Estimated by a model fitted to DFT

ML-estimated r2SCAN+rVV10 gives Pnma NiSi(001) on F-43m BeS(110) (remark: this method failed a lab check: work of separation) a work of separation of 1.3 J m-2.
ML-estimated r2SCAN+rVV10 predicts that cubic ScPd₃(111) on a hexagonal LiO(0001) substrate (remark: this method failed a lab check: work of separation) has a work of separation of 2.2 J m-2.
ML-estimated r2SCAN+rVV10 predicts that cubic Ar(100) on a rhombohedral ScBO₃(101̄4) substrate has a work of separation of 0.1 J m-2.
ML-estimated r2SCAN+rVV10 predicts that the La(001)/Mo₂B(101) interface (remark: this method has passed no lab check, and failed one on pairs that react) has a work of separation of 3.2 J m-2.